ML-r2SCAN gives the (001) surface of Ga2S3 (I-4) a γ_surf of 0.53 J/m^2. ML-r2SCAN+rVV10 predicts that a-Sn0.72Al0.19Ga0.09O1.86 (remark: a learned potential made the glass) has a mass density ρm of 6.04 g/cc. ML-HSE06+D3 predicts that Sr8Zn4Si3SeS20 (No. 4) has an estimated energy gap of 2.90 eV. ML-r2SCAN with HSE06 band edges gives a PtAl2/4H-SiC(0001) Schottky contact (remark: this method failed a lab check) a Schottky barrier to the conduction band of 1.58 eV.